# Surrogate-model predictions for real and hypothetical materials

ML-DFT (r2SCAN) run on NaZnP in P63/mmc, (11-24) surface finished: ionization energy = 4.12 eV
ML-DFT (r2SCAN) run on Ac2BaGeO6 in #14, (111) surface, from the bulk band edges finished: ionization energy = 5.24 eV
ML-DFT (r2SCAN) run on Mn7Br2Bi6 in #12 finished: predicted band gap = 0.00 eV
ML-r2SCAN+rVV10 run on a-Si0.56La0.37Sr0.07O1.74 (remark: a learned potential made the glass) finished: formation energy = -3.35 eV/atom
ML-r2SCAN+rVV10 run on Sr3Ca9B3Au4N in #121 finished: formation energy = -0.46 eV/atom
ML-r2SCAN+D4 run on Y2HgS4 in #12 finished: predicted band gap = 2.21 eV
ML-r2SCAN+rVV10 run on P21/c SrNb2O6(010) on P-3m1 Zn3V6O11(11-20) (remark: this method failed a lab check) finished: work of separation = 1.98 J/m²
ML-r2SCAN+rVV10 run on a-B0.58Nb0.18P0.14Y0.1O1.82 (remark: a learned potential made the glass) finished: formation energy = -2.70 eV/atom
ML-r2SCAN+rVV10 run on Li6Si3WO12 in C2/m finished: predicted band gap = 3.66 eV
ML-r2SCAN+rVV10 run on Cs4MnFePo4 in P3m1 finished: mean electron effective mass = 3.7 m_e
ML-HSE06+SOC run on Al0.5Ga0.5P0.8125Sb0.1875/AlP interface, (001) orientation, at the in-plane lattice constant of GaAs (remark: this method failed a lab check) finished: electron barrier from the first layer into the second = -0.37 eV
ML-DFT (r2SCAN) run on Ag2GaAu6 in #71 finished: plasma frequency = 6.74 eV
ML-r2SCAN with hybrid band edges run on amorphous Ga0.8In0.2O1.5 on GaN (remark: a learned potential made the glass; this method failed a lab check) finished: electron barrier = -0.46 eV
ML-r2SCAN+rVV10 run on trigonal CaMg2As2(0001) covered by cubic SrF2(110) (remark: this method failed a lab check) finished: work of separation = 0.85 J/m²
ML-r2SCAN+rVV10 run on Hg3BeTe4 in #121 finished: formation energy = -0.22 eV/atom
ML-DFT (r2SCAN) run on amorphous Co36Fe28B31Sc5 (remark: a learned potential made the glass) finished: formation energy = -0.08 eV/atom
ML-r2SCAN+rVV10 run on cubic AgSbF6(110) covered by orthorhombic ScAlN2(110) [wurtzite (10-10)] (remark: this method failed a lab check) finished: work of separation = 1.98 J/m²
ML-HSE06+SOC run on HgMgTe (Hg fraction 0.3125)/CdSTe (Te fraction 0.8125) interface, (001) orientation, at the in-plane lattice constant of CdS0.1875Te0.8125 (remark: this method failed a lab check) finished: hole barrier from the first layer into the second = -0.14 eV
ML-DFT (r2SCAN) run on KOsFeH7 in #2 finished: formation energy = -0.11 eV/atom
ML-DFT (r2SCAN) run on Zr6B16Al7 in #225 finished: formation energy = -0.65 eV/atom
ML-r2SCAN+rVV10 run on C10H8N8 in #2 finished: hole mass = 6.2 m_e
ML-DFT (r2SCAN) run on MoB in Cmcm (remark: without LO-TO splitting) finished: highest zone-center phonon frequency = 688 cm-1
ML-r2SCAN with HSE06's shift run on amorphous Si62Nb20B18 oxide (remark: a learned potential made the glass; this method failed a lab check) finished: predicted Tauc gap = 4.96 eV
ML-RPBE run on PdSeF6 in R-3, (10-11) surface finished: adsorption energy of C by RPBE = 4.40 eV
ML-DFT (r2SCAN) run on Ni2Ru3Pd in R-3m finished: formation energy = 0.15 eV/atom
ML-DFT (r2SCAN) run on NbOsRa in #46, (011) surface finished: adsorption energy of O by r2SCAN = -2.09 eV
ML-DFT (r2SCAN) run on CaMn6Ge6 in #71 finished: formation energy = -0.22 eV/atom
ML-r2SCAN+rVV10 run on amorphous Hf62Si38 oxynitride with 80% N (remark: a learned potential made the glass) finished: formation energy = -1.85 eV/atom
ML-r2SCAN+rVV10 run on Fm-3m ZrN(100) on C2/c Ta2O5(110) (remark: this method failed a lab check) finished: work of separation = 1.64 J/m²
ML-r2SCAN+rVV10 run on Ca2MgAl7In in #119 finished: bulk modulus = 59 GPa
ML-r2SCAN+rVV10 run on La2SSe2 in #70 finished: formation energy = -2.34 eV/atom
ML-r2SCAN+rVV10 run on bilayer Ta2S (remark: this method failed a lab check) finished: work of separation = 0.622 J/m²